Within ML-DD-RSH-CAM, a Cl atom occupying a Se lattice site (Cl(Se)) in In₃AsSe₃ [Cm] (remark: further charges may be stable) is found to have a transition level above valence band (+1/0) of 1.1 eV.